Product: Na7Cu2O6
ML-estimated band-gap energy: 1.80 eV
Product: NiC2(SeN)2
ML-estimated band-gap energy: 2.03 eV
Product: VH
ML-estimated formation enthalpy: -0.04 eV/at.
Product: Ni0.18Cu0.82Al2S4 (Fd-3m)
ML-estimated lattice constant: 1.002 nm
Product: Nb2SiPb
ML-estimated elastic modulus: 178 GPa
Product: CoNiNbRu
ML-estimated hardness: 4.6 GPa
Product: Mg2NdPd
ML-estimated bulk modulus K: 64 GPa
Product: NdAl3H12 (Fm-3c)
ML-estimated lattice constant: 0.633 nm